ML estimates for possibly hypothetical materials (not calculations).

[ML-r2SCAN] Zn7Ga7Ag30Au21 in P2/m: plasma energy ħω_p = 5.58 eV
[ML-r2SCAN] Ba₂Ti₆ZnSi in #166: plasma energy ħω_p = 1.44 eV
[ML-r2SCAN] Zr₄Ti₂In₃C₃ in #15: plasma energy ħω_p = 3.08 eV
[ML-r2SCAN] Ru₃OsP₄ in #6: plasma energy ħω_p = 2.91 eV
[ML-r2SCAN] Y₂TeSe in #166: plasma energy ħω_p = 3.18 eV
[ML-r2SCAN] Pd₃CoAu in #6: plasma energy ħω_p = 4.95 eV
[ML-r2SCAN] Hf₂Al₁₀Ga₂SiGe₂ in #156: plasma energy ħω_p = 4.72 eV
[ML-r2SCAN] CeCu₄Si₂ in #65: plasma energy ħω_p = 4.75 eV
[ML-r2SCAN] MnGa₈Sn₃Pd₂₄Pt₈ in #71: plasma energy ħω_p = 3.29 eV
[ML-r2SCAN] Ca2Pd7InP3 in P63/mmc: intraband plasma energy at the r2SCAN level = 3.40 eV
[ML-r²SCAN+U] Ni₂PtIrO₈ in #65: plasma energy ħω_p = 1.46 eV
[ML-r2SCAN] SrMgPt₂Al₂ in #164: plasma energy ħω_p = 5.64 eV
[ML-r2SCAN] Zr₆RhSe₂ in #189: plasma energy ħω_p = 3.36 eV
[ML-r2SCAN] ReRuAlSi₂ in #107: plasma energy ħω_p = 3.01 eV
[ML-r2SCAN] Y₃RuRh₂ in #164: plasma energy ħω_p = 5.03 eV
[ML-r2SCAN] Y₄Sc₃Mg in #160: plasma energy ħω_p = 1.73 eV
[ML-r2SCAN] La6In6Ni2AgRu3 in Pmn21: plasma energy ħω_p = 2.24 eV
[ML-r2SCAN] CaRh2IrGa4 in R-3m: plasma energy ħω_p = 4.00 eV
[ML-r2SCAN] FeCoSb₄ in #18: plasma energy ħω_p = 1.63 eV
[ML-r2SCAN] Mn₂Co₃Ga in #166: plasma energy ħω_p = 4.22 eV
[ML-r2SCAN] Co3Pd in P42/mnm: intraband plasma energy at the r2SCAN level = 6.09 eV
[ML-r2SCAN] Sr₂YAg in #99: plasma energy ħω_p = 2.46 eV
[ML-r2SCAN] Sr3ZnGa3Sn2 in P-62m: plasma energy ħω_p = 3.54 eV
[ML-r2SCAN] LiMg₃B₈C₈ in #3: plasma energy ħω_p = 2.74 eV